Predictions of a model fitted to DFT for real and hypothetical materials (not calculations)

the junction between AlP0.4375As0.5625 and Sn0.125Si0.875, pseudomorphic on Si0.75Ge0.25(001) was studied in ML-HSE06 + SOC (remark: this method failed a lab check), where its VBM of AlAs0.5625P0.4375 relative to Si0.875Sn0.125 equals -0.85 eV. Within ML-HSE06 + SOC, In0.25Ga0.75As0.1875P0.8125/Si0.03125Ge0.96875 on GaAs(110) (remark: this method failed a lab check) is found to have a VBM of In0.25Ga0.75As0.1875P0.8125 relative to Si0.03125Ge0.96875 of -0.87 eV. Within ML-HSE06 + SOC, the junction between GaSb0.4375As0.5625 and In0.4375Ga0.5625As0.4375P0.5625, pseudomorphic on ZnSe(001) (remark: this method failed a lab check) is found to have a VBM of GaAs0.5625Sb0.4375 relative to In0.4375Ga0.5625As0.4375P0.5625 of 0.76 eV. Within ML-HSE06 + SOC, the junction between GaAs and Cd0.5Zn0.5S, pseudomorphic on GaAs0.5P0.5(110) (remark: this method failed a lab check) is found to have a VBM of GaAs relative to Zn0.5Cd0.5S of 1.59 eV. Within ML-HSE06 + SOC, the junction between InAs and In0.625Ga0.375As0.1875Sb0.8125, pseudomorphic on InAs(001) (remark: this method failed a lab check) is found to have a VBM of InAs relative to In0.625Ga0.375As0.1875Sb0.8125 of -0.69 eV. the junction between Al0.875Ga0.125As0.75P0.25 and Al0.5In0.5P, pseudomorphic on GaAs(001) was studied in ML-HSE06 + SOC (remark: this method failed a lab check), where its VBM of Al0.875Ga0.125As0.75P0.25 relative to In0.5Al0.5P equals 0.21 eV. Within ML-HSE06 + SOC, the junction between In0.5625Al0.1875Ga0.25As0.625P0.375 and GaSb, pseudomorphic on In0.55Ga0.45As(001) (remark: this method failed a lab check) is found to have a VBM of In0.5625Al0.1875Ga0.25As0.625P0.375 relative to GaSb of -1.04 eV. Within ML-HSE06 + SOC, Hg0.3125Zn0.6875S0.75Se0.25/Hg0.5625Zn0.4375S on Zn0.4375Mg0.5625S(110) (remark: this method failed a lab check) is found to have a VBM of Hg0.3125Zn0.6875S0.75Se0.25 relative to Hg0.5625Zn0.4375S of -0.01 eV. the junction between Ga0.3125Al0.6875As and GaP, pseudomorphic on InAs(001) was studied in ML-HSE06 + SOC (remark: this method failed a lab check), where its VBM of Al0.6875Ga0.3125As relative to GaP equals -0.17 eV. In0.1875Al0.8125As/GaAs on Hg0.4375Mg0.5625Te(110) was studied in ML-HSE06 + SOC (remark: this method failed a lab check), where its VBM of In0.1875Al0.8125As relative to GaAs equals -0.45 eV. Within ML-HSE06 + SOC, the junction between In0.6875Ga0.3125As0.5625Sb0.4375 and Al0.4375In0.5625As, pseudomorphic on InP(001) (remark: this method failed a lab check) is found to have a VBM of In0.6875Ga0.3125As0.5625Sb0.4375 relative to In0.5625Al0.4375As of 0.81 eV. Within ML-HSE06 + SOC, the junction between InP and In0.3125Al0.25Ga0.4375As0.75Sb0.25, pseudomorphic on In0.375Ga0.625As(001) (remark: this method failed a lab check) is found to have a VBM of InP relative to In0.3125Al0.25Ga0.4375As0.75Sb0.25 of -0.64 eV. the junction between GaSb0.4375As0.5625 and Ga0.375In0.625P, pseudomorphic on InP(001) was studied in ML-HSE06 + SOC (remark: this method failed a lab check), where its VBM of GaAs0.5625Sb0.4375 relative to In0.625Ga0.375P equals 0.64 eV. Within ML-HSE06 + SOC, the junction between Cd0.5Hg0.5Se and GaSb, pseudomorphic on InP0.6875Sb0.3125(001) (remark: this method failed a lab check) is found to have a VBM of Hg0.5Cd0.5Se relative to GaSb of -0.98 eV. the junction between Zn0.5Hg0.5Te and Hg0.3125Cd0.6875Se0.125Te0.875, pseudomorphic on CdTe(001) was studied in ML-HSE06 + SOC (remark: this method failed a lab check), where its VBM of Hg0.5Zn0.5Te relative to Hg0.3125Cd0.6875Se0.125Te0.875 equals 0.18 eV. Within ML-HSE06 + SOC, the junction between In0.0625Ga0.9375P0.6875Sb0.3125 and GaAs, pseudomorphic on GaAs(110) (remark: this method failed a lab check) is found to have a VBM of In0.0625Ga0.9375P0.6875Sb0.3125 relative to GaAs of 0.17 eV. Within ML-HSE06 + SOC, the junction between GaSb and Al0.625In0.375As, pseudomorphic on GaAs(001) (remark: this method failed a lab check) is found to have a VBM of GaSb relative to In0.375Al0.625As of 1.36 eV. Within ML-HSE06 + SOC, CdTe/Hg0.125Cd0.25Mg0.625Te on ZnTe(001) (remark: this method failed a lab check) is found to have a VBM of CdTe relative to Hg0.125Cd0.25Mg0.625Te of 0.38 eV. the junction between GaSb0.125As0.875 and Ga0.5625In0.4375P, pseudomorphic on In0.125Ga0.875As(001) was studied in ML-HSE06 + SOC (remark: this method failed a lab check), where its VBM of GaAs0.875Sb0.125 relative to In0.4375Ga0.5625P equals 0.57 eV. GaAs0.3125Sb0.6875/Si0.0625Ge0.875Sn0.0625 on InP(001) was studied in ML-HSE06 + SOC (remark: this method failed a lab check), where its VBM of GaAs0.3125Sb0.6875 relative to Si0.0625Ge0.875Sn0.0625 equals -0.10 eV. In0.75Al0.25P/Al0.25Ga0.75As0.625Sb0.375 on GaAs0.75P0.25(110) was studied in ML-HSE06 + SOC (remark: this method failed a lab check), where its VBM of In0.75Al0.25P relative to Al0.25Ga0.75As0.625Sb0.375 equals -0.94 eV. Within ML-HSE06 + SOC, GaAs/Hg0.5Zn0.25Mg0.25Te on InP(001) (remark: this method failed a lab check) is found to have a VBM of GaAs relative to Hg0.5Zn0.25Mg0.25Te of -0.22 eV. the junction between AlP0.125As0.875 and GaSb, pseudomorphic on InP(001) was studied in ML-HSE06 + SOC (remark: this method failed a lab check), where its VBM of AlAs0.875P0.125 relative to GaSb equals -1.30 eV. Within ML-HSE06 + SOC, CdTe/Hg0.125Mg0.875Te on InP0.3125Sb0.6875(001) (remark: this method failed a lab check) is found to have a VBM of CdTe relative to Hg0.125Mg0.875Te of 0.55 eV. the junction between In0.0625Al0.9375As0.3125Sb0.6875 and Al0.8125In0.1875As, pseudomorphic on AlAs0.875Sb0.125(001) was studied in ML-HSE06 + SOC (remark: this method failed a lab check), where its VBM of In0.0625Al0.9375As0.3125Sb0.6875 relative to In0.1875Al0.8125As equals 0.88 eV. Within ML-HSE06 + SOC, the junction between Ge0.25Si0.75 and Ge0.03125Si0.96875, pseudomorphic on Si0.78125Ge0.21875(001) (remark: this method failed a lab check) is found to have a VBM of Si0.75Ge0.25 relative to Si0.96875Ge0.03125 of 0.14 eV. Within ML-HSE06 + SOC, AlAs0.8125Sb0.1875/AlAs0.3125Sb0.6875 on In0.875Ga0.125As(110) (remark: this method failed a lab check) is found to have a VBM of AlAs0.8125Sb0.1875 relative to AlAs0.3125Sb0.6875 of -0.22 eV. Within ML-HSE06 + SOC, the junction between InP and Mg0.8125Hg0.1875Se, pseudomorphic on AlAs0.55Sb0.45(001) (remark: this method failed a lab check) is found to have a VBM of InP relative to Hg0.1875Mg0.8125Se of 0.83 eV. the junction between In0.5Al0.5As0.625P0.375 and Al0.1875Ga0.8125As0.8125Sb0.1875, pseudomorphic on InP(001) was studied in ML-HSE06 + SOC (remark: this method failed a lab check), where its VBM of In0.5Al0.5As0.625P0.375 relative to Al0.1875Ga0.8125As0.8125Sb0.1875 equals -0.56 eV. Within ML-HSE06 + SOC, the junction between Al0.25In0.75P and Mg0.25Zn0.75Se, pseudomorphic on GaAs(001) (remark: this method failed a lab check) is found to have a VBM of In0.75Al0.25P relative to Zn0.75Mg0.25Se of 0.57 eV. Within ML-HSE06 + SOC, the junction between GaSb0.125As0.875 and AlAs, pseudomorphic on InP(110) (remark: this method failed a lab check) is found to have a VBM of GaAs0.875Sb0.125 relative to AlAs of 0.66 eV. the junction between Ga0.125Al0.875Sb and In0.25Al0.5Ga0.25Sb, pseudomorphic on In0.0625Ga0.9375Sb(001) was studied in ML-HSE06 + SOC (remark: this method failed a lab check), where its VBM of Al0.875Ga0.125Sb relative to In0.25Al0.5Ga0.25Sb equals -0.24 eV.